Y15V5Ga3Bi2O35 [P2/c, monoclinic] by ML-DFT-r2SCAN → stiffness coefficient c13 95 GPa
Rh4SbTe3 [P63/mmc] by ML-DFT-r2SCAN → stiffness coefficient c13 106 GPa
LaCoCZn [P63mc, hexagonal] by ML-DFT-r2SCAN → stiffness coefficient c13 56 GPa
Sc2AuCu [Amm2] by ML-DFT-r2SCAN → stiffness coefficient c13 77 GPa
Sc2Se2S [P4/mmm] by ML-r2SCAN+rVV10 → stiffness coefficient c13 29 GPa
Ti10C6N [P2221, orthorhombic] by ML-DFT-r2SCAN → stiffness coefficient c13 100 GPa
V3Cr3Si2 [R32] by ML-DFT-r2SCAN → stiffness coefficient c13 114 GPa
Y3Sc5USb9 [P-1, triclinic] by ML-r2SCAN+rVV10 → stiffness coefficient c13 48 GPa
Mg2VB5 [R-3m, rhombohedral] by ML-DFT-r2SCAN → stiffness coefficient c13 25 GPa
Ag2ScIn3 [P4/mmm] by ML-DFT-r2SCAN → stiffness coefficient c13 62 GPa
Sr5Al2P6 [C2/m, monoclinic] by ML-r2SCAN+rVV10 → stiffness coefficient c13 27 GPa
Ti2AlGaNi2S6 [P4/mmm] by ML-DFT-r2SCAN → stiffness coefficient c13 44 GPa